Learned estimates of DFT results for real and hypothetical materials (not simulated directly)

PdSi on 6H-SiC(0001)
functional: ML-r²SCAN
interface energy: 1.59 J/m²

Na on AlP(110)
functional: ML-r²SCAN
interface energy: 0.01 J/m²